Estimates for ideal, clean interfaces

ML-r2SCAN+rVV10 predicts that an orthorhombic Cr<sub>3</sub>C<sub>2</sub>(001)/stannite Cu<sub>2</sub>CdSnTe<sub>4</sub>(001) junction (remark: this method failed a lab check: work of separation) has an interfacial work of separation of 2.1 J/m².
ML-r2SCAN+rVV10 gives an orthorhombic Al<sub>4</sub>CO<sub>4</sub>(010)/hexagonal MoS<sub>2</sub>(0001) junction an interfacial work of separation of 0.2 J/m².